Estimates, from a fitted model

For each compound: ML-estimated band gap energy [electron volts]; ML-estimated formation enthalpy [eV/atom]
AgKP2Se6: 2.06 -0.40
Y2PCoO6: 3.03 -3.1
Cs2P4O11: 7.39 -2.5
Cd0.5In2.25Ag0.05Li0.2Te4: 1.00 -0.45
Amm2 K0.01Rb0.99NbO3: 3.37 -2.7
Nd3NaCl2O4: 4.90 -3.3
Ag0.98Cu0.02InSnS4: 1.53 -0.55
ZnTa0.5Nb1.5SO7: 3.27 -2.3
As2O1.85Se1.15: 2.41 -0.8
Sn0.0256Al0.6144In0.13Ga0.23N: 3.87 -1.2
YTlS2: 2.08 -1.7
CeSeF: 2.07 -3.2
Gd0.5Sc0.5F3: 8.55 -4.3
I-42m Na0.11Li0.89Ag2PS4: 2.97 -0.54
Mn0.7Cd0.3GeN2: 2.32 -0.32
ZnFe2Se3.8S0.2O12: 2.58 -1.3
BN0.8O0.2: 5.57 -1.5
SrHgGeSe3.6S0.4: 2.34 -0.9
Li2GePbSe4: 1.67 -0.79
copper strontium tin selenide (SrCu2SnSe4): 1.59 -0.8
RhHgEuO4: 2.08 -1.8
Ba0.08Ca0.92Zn2N2: 1.85 -0.59
Cs2NbAgS3.75Se0.25: 2.52 -1.1
LuKCdS3: 3.24 -1.6